{"formula": "In(TeO3)F", "sg": "P21/c", "case": "O and In on each other's sites, charge: 0", "xc": "ML-DFT (r2SCAN)", "energy required to interchange two atoms on nearby lattice sites [eV]": 6.9}
{"formula": "ordered Zr0.75Ti0.25Te", "sg": "#31", "case": "pair of Zr_Te and Te_Zr antisite defects, charge: 0", "xc": "ML-DFT (r2SCAN)", "energy required to interchange two atoms on nearby lattice sites [eV]": 4.2}
{"formula": "TiFeSn", "sg": "#186", "case": "pair of Fe_Ti and Ti_Fe antisite defects, charge: 0", "xc": "ML-DFT (r2SCAN)", "energy required to interchange two atoms on nearby lattice sites [eV]": 1.1}
{"formula": "Sr3CaIrO6", "sg": "R-3c", "case": "Ca and Sr on each other's sites, charge: 0", "xc": "ML-DFT (r2SCAN)", "energy required to interchange two atoms on nearby lattice sites [eV]": 1.1}
{"formula": "In3Po4", "sg": "#166", "case": "pair of In_Po and Po_In antisite defects, charge: 0", "xc": "ML-r2SCAN+rVV10", "energy required to interchange two atoms on nearby lattice sites [eV]": 1.2}
{"formula": "Ho4InTm3C8", "sg": "#166", "case": "pair of In_Tm and Tm_In antisite defects, charge: 0", "xc": "ML-r2SCAN+rVV10", "energy required to interchange two atoms on nearby lattice sites [eV]": 2.8}
{"formula": "TmCoO2", "sg": "Amm2", "case": "Co and Tm on each other's sites, charge: 0", "xc": "ML-DFT (r2SCAN)", "energy required to interchange two atoms on nearby lattice sites [eV]": 3.5}
{"formula": "Ca2Mg6Zr3Mo4O22", "sg": "#12", "case": "pair of Ca_Zr and Zr_Ca antisite defects, charge: 0", "xc": "ML-DFT (r2SCAN)", "energy required to interchange two atoms on nearby lattice sites [eV]": 1.2}
{"formula": "ordered GaAs0.5P0.5", "sg": "#115", "case": "pair of As_Ga and Ga_As antisite defects, charge: 0", "xc": "ML-r2SCAN+rVV10", "energy required to interchange two atoms on nearby lattice sites [eV]": 2.8}
{"formula": "V3S", "sg": "#121", "case": "S–V exchange defect, charge: 0", "xc": "ML-DFT (r2SCAN)", "energy required to interchange two atoms on nearby lattice sites [eV]": 3.0}
{"formula": "MgPtIn", "sg": "P-62m", "case": "In and Pt on each other's sites, charge: 0", "xc": "ML-DFT (r2SCAN)", "energy required to interchange two atoms on nearby lattice sites [eV]": 1.5}
{"formula": "Co9Ni6F40", "sg": "#14", "case": "pair of Co_F and F_Co antisite defects, charge: 0", "xc": "ML-r2SCAN+rVV10", "energy required to interchange two atoms on nearby lattice sites [eV]": 3.8}
{"formula": "Ce3NbO7", "sg": "#20", "case": "pair of Ce_Nb and Nb_Ce antisite defects, charge: 0", "xc": "ML-DFT (r2SCAN)", "energy required to interchange two atoms on nearby lattice sites [eV]": 1.6}
{"formula": "copper cadmium germanium sulfide", "sg": "#31", "case": "pair of Cu_Cd and Cd_Cu antisite defects, charge: 0", "xc": "ML-DFT (r2SCAN)", "energy required to interchange two atoms on nearby lattice sites [eV]": 0.3}
{"formula": "magnesium gallate", "sg": "#14", "case": "pair of Mg_Ga and Ga_Mg antisite defects, charge: 0", "xc": "ML-DFT (r2SCAN)", "energy required to interchange two atoms on nearby lattice sites [eV]": 1.2}
{"formula": "CaZn3Se4", "sg": "#194", "case": "pair of Ca_Zn and Zn_Ca antisite defects, charge: 0", "xc": "ML-DFT (r2SCAN)", "energy required to interchange two atoms on nearby lattice sites [eV]": 1.1}
{"formula": "Ca3Hf4Ge5O21", "sg": "#36", "case": "pair of Ca_Ge and Ge_Ca antisite defects, charge: 0", "xc": "ML-DFT (r2SCAN)", "energy required to interchange two atoms on nearby lattice sites [eV]": 3.2}
{"formula": "TlSn2Se3", "sg": "Immm", "case": "Sn and Tl on each other's sites, charge: 0", "xc": "ML-r2SCAN+rVV10", "energy required to interchange two atoms on nearby lattice sites [eV]": 0.2}
{"formula": "Ga4Pd5", "sg": "Cmmm", "case": "Pd and Ga on each other's sites, charge: 0", "xc": "ML-DFT (r2SCAN)", "energy required to interchange two atoms on nearby lattice sites [eV]": 1.0}
{"formula": "BaGd2O4", "sg": "#62", "case": "pair of Ba_Gd and Gd_Ba antisite defects, charge: 0", "xc": "ML-DFT (r2SCAN)", "energy required to interchange two atoms on nearby lattice sites [eV]": 1.9}
{"formula": "SnGeTe2", "sg": "R3m", "case": "Ge and Sn on each other's sites, charge: 0", "xc": "ML-r2SCAN+rVV10", "energy required to interchange two atoms on nearby lattice sites [eV]": 0.0}
{"formula": "ScCr4Al8", "sg": "I4/mmm", "case": "Sc and Cr on each other's sites, charge: 0", "xc": "ML-DFT (r2SCAN)", "energy required to interchange two atoms on nearby lattice sites [eV]": 1.3}
{"formula": "MoOSeCl7", "sg": "P-1", "case": "Cl and Mo on each other's sites, charge: 0", "xc": "ML-DFT (r2SCAN)", "energy required to interchange two atoms on nearby lattice sites [eV]": 4.1}
{"formula": "CuGa2", "sg": "#70", "case": "pair of Ga_Cu and Cu_Ga antisite defects, charge: 0", "xc": "ML-DFT (r2SCAN)", "energy required to interchange two atoms on nearby lattice sites [eV]": 0.7}